At the ML-r2SCAN+rVV10 with HSE06 band edges level, fluorite-type thorium dioxide (110) with a gold(111) overlayer shows a Schottky barrier Φn of 4.3 eV. At the ML-r2SCAN+rVV10 with HSE06 band edges level, Fe(110) on C(110) (diamond structure) shows a Schottky barrier Φn of 4.0 eV. At the ML-r2SCAN+rVV10 with HSE06 band edges level, hafnium oxide (001) (baddeleyite type) with a zinc(0001) overlayer shows a Schottky barrier Φn of 1.3 eV. At the ML-r2SCAN+rVV10 with HSE06 band edges level, B-type pentoxide-type tantalum pentoxide (100) with a titanium aluminide (101) overlayer shows a Schottky barrier Φn of 0.7 eV. At the ML-r2SCAN+rVV10 with HSE06 band edges level, pseudobrookite-type tantalum(V) nitride (011) with a nickel monoaluminide (110) overlayer shows a Schottky barrier Φn of 0.2 eV. At the ML-r2SCAN+rVV10 with HSE06 band edges level, BaO-terminated cubic perovskite-type barium zirconate (001) with a CuPd(110) overlayer shows a Schottky barrier Φn of 2.2 eV. At the ML-r2SCAN+rVV10 with HSE06 band edges level, scheelite-type hafnium germanate (001) with an indium(101) overlayer shows a Schottky barrier Φn of 1.4 eV. At the ML-r2SCAN+rVV10 with HSE06 band edges level, Sr-terminated orthorhombic perovskite-type strontium stannate (010) with an antimony(0001) overlayer shows a Schottky barrier Φn of 1.5 eV. According to ML-r2SCAN+rVV10 with HSE06 band edges, scheelite-type lead tungstate (001) with a CuAu(101) overlayer has a Schottky barrier Φn of 1.5 eV. At the ML-r2SCAN+rVV10 with HSE06 band edges level, spinel-type magnesium gallate (001) with a tungsten(110) overlayer shows a Schottky barrier Φn of 1.2 eV. According to ML-r2SCAN+rVV10 with HSE06 band edges, rock salt-type lithium fluoride (110) with a cobalt(0001) overlayer has a Schottky barrier Φn of 6.1 eV. At the ML-r2SCAN+rVV10 with HSE06 band edges level, rock salt-type sodium chloride (001) with a bismuth(0001) overlayer shows a Schottky barrier Φn of 3.2 eV. At the ML-r2SCAN+rVV10 with HSE06 band edges level, Ni(001) on SnO2(110) (rutile structure) shows a Schottky barrier Φn of -0.1 eV. At the ML-r2SCAN+rVV10 with HSE06 band edges level, Ni(001) on Li2CO3(001) (zabuyelite structure) shows a Schottky barrier Φn of 3.7 eV. According to ML-r2SCAN+rVV10 with HSE06 band edges, orthorhombic perovskite-type lanthanum gallate (010) with a chromium(110) overlayer has a Schottky barrier Φn of 2.0 eV. According to ML-r2SCAN+rVV10 with HSE06 band edges, Zr(0001) on CeO2(111) (fluorite structure) has a Schottky barrier Φn of 0.7 eV. According to ML-r2SCAN+rVV10 with HSE06 band edges, paratellurite-type tellurium dioxide (100) with a tungsten(110) overlayer has a Schottky barrier Φn of 2.0 eV. According to ML-r2SCAN+rVV10 with HSE06 band edges, hafnium oxide (101) (tetragonal zirconia type) with a Cu3Au(111) overlayer has a Schottky barrier Φn of 2.4 eV. At the ML-r2SCAN+rVV10 with HSE06 band edges level, rhombohedral perovskite-type lanthanum aluminate (10−10) with a tin(100) overlayer shows a Schottky barrier Φn of 1.6 eV. At the ML-r2SCAN+rVV10 with HSE06 band edges level, Al-terminated γ-LiAlO2-type lithium aluminate (101) with a chromium(110) overlayer shows a Schottky barrier Φn of 2.7 eV. According to ML-r2SCAN+rVV10 with HSE06 band edges, orthorhombic perovskite-type yttrium orthoaluminate (100) with a CuAu(101) overlayer has a Schottky barrier Φn of 3.6 eV. At the ML-r2SCAN+rVV10 with HSE06 band edges level, thortveitite-type scandium disilicate (111) with a titanium aluminide (101) overlayer shows a Schottky barrier Φn of 1.7 eV. At the ML-r2SCAN+rVV10 with HSE06 band edges level, berlinite-type gallium phosphate (01−12) with a molybdenum(110) overlayer shows a Schottky barrier Φn of 2.5 eV. According to ML-r2SCAN+rVV10 with HSE06 band edges, Ta(110) on NaCl(110) (rock salt structure) has a Schottky barrier Φn of 1.7 eV.